Rough figures, taken from calculations and perturbed at random.

Checked the approximate hybrid DFT (HSE06) E(Ga site, 4th atomic layer of GaSb) − E(main interface site) for Zn incorporated on the Ga sublattice at the InAs-on-GaSb(001) interface (1.33×10¹⁴ per cm²) and got about 0.0 eV.
For the lowest calculated energy vs. the NN pair (charge 0, separation 4.71 Å) of a complex of a vacant Al site and a vacant As site in zincblende AlAs, approximate DFT (r2SCAN) yields about 1.94 eV.
For a complex of O-site N and La-site Y in hexagonal La2O3 (remark: the host may rearrange around N_O–Y_La(+5); N_O–Y_La(+5) may not be converged; the host may rearrange around N_O–Y_La(+4)), the approximate PBE0 (4+/5+) CTL above the VBM is 1.63 eV.
For a complex of Hf-site Lu and Hf-site Zr in monoclinic HfO2, approximate DFT (r2SCAN) gives the lowest calculated energy vs. the NN pair (charge -1, separation 4.54 Å) as about 0.1 eV.
With approximate HSE06 + spin-orbit coupling, the conduction-band edge of the second layer above that of the first layer for In0.6875Al0.125Ga0.1875P/GaAs0.875P0.125, pseudomorphic on AlAs(001) is 0.14 eV.
The short answer is that the approximate DFT (r2SCAN) Eb (positive = bound) for C(O)^2+ + F(O)^1+ ⇌ (C(O)-F(O))^3+ for a complex of O-site C and O-site F in bixbyite In2O3 is about -0.41 eV.
Note on F-43m ZnTe(110) on P21/c SrNb2O6(010): valence-band edge of the film above that of the substrate with approximate r²SCAN+rVV10 with HSE06 band edges is 2.77 eV.
The EF − Ev at the interface for a film of β-W(100) on rhombohedral CaMgC2O6(10-14) (remark: this method failed a lab check: a barrier's change between two metals on one substrate), according to approximate r²SCAN+rVV10 with HSE06 band edges, is 4.9 eV.
For the metastable (1-/0) CTL below the CBM of a complex of a vacant Hf site and a Li interstitial in m-HfO2 (remark: the host may rearrange around v_Hf–Li_i(0)), approximate hybrid DFT (HSE06) yields about 4.29 eV.
For the impurity segregation energy (interface minus bulk In0.5Al0.5As) of tin incorporated on aluminum, gallium or indium sites at the interface between In0.5Al0.5As and the In0.5Ga0.5As(001) substrate (0.72×10¹⁴ per cm²), approximate DFT (r2SCAN) yields -0.20 eV.
